Estimates, from a fitted model

# ML-estimated second-order elastic constant C13 [GPa]; ML-estimated rigidity [gigapascals]; ML-estimated bulk modulus B [GPa]
CuClF: 20 15.3 28.4
CGe: 73 164 198
VGaO4 (No. 154): 30 25.3 41.8
NbGa2: 69 79 130
HfSi2Tc2: 140 96 196
GeZn2 (No. 194): 48 33.5 71
HfFe2Cl9: 6.6 8.4 14.0
ErPSe4: 20 16.5 34.7
Ti3IrOs: 140 106 223
Rb3Ca6Al4V3O21: 47 41.0 73
RhZn2: 110 50 129
MnSn(BiO3)2: 72 50 104
Gd3Si2: 36 43.3 65
F1.2Br0.8: 7.1 6.7 10.8
In5K3O12Te: 65 41.2 102
La2BeS4: 48 33.7 70
Mg5P3O12F: 73 59 108
Li4PCl: 12 29.2 31.2
KNbS3 (R3c): 23 17.1 38.2
LuSn: 56 40.4 71
CaTeCl6: 9 7.0 13.1